Nd8O9Se3 (C2/m) was studied in ML-r2SCANh, where its clamped-ion dielectric permittivity ε(∞) equals 4.89.

Sr$_2$ZrWO$_6$ (P2$_1$/c) was studied in ML-HSE06, where its clamped-ion dielectric permittivity ε(∞) equals 5.08.

Within ML-r2SCAN, Ag$_2$CdSiTe$_3$Se (Cm) is found to have a clamped-ion permittivity ε$_∞$ computed with the r2SCAN functional of 8.8.

TeRuPb$_2$S$_3$O$_{15}$ (P2$_1$) was studied in ML-r2SCAN, where its clamped-ion permittivity ε$_∞$ computed with the r2SCAN functional equals 4.02.

Cu4FeGe2S7 (C2) was studied in ML-HSE06, where its clamped-ion dielectric permittivity ε(∞) equals 7.69.

Within ML-r2SCAN, Ca3TaAs3O (Pnma) is found to have a clamped-ion dielectric permittivity ε(∞) of 7.24.

FrRa2Ni2F9 (R3m) was studied in ML-HSE06, where its clamped-ion dielectric permittivity ε(∞) equals 2.55.

BaLaCrO$_4$ (I4mm) was studied in ML-r2SCAN+U and HSE06, where its clamped-ion dielectric permittivity ε(∞) equals 4.51.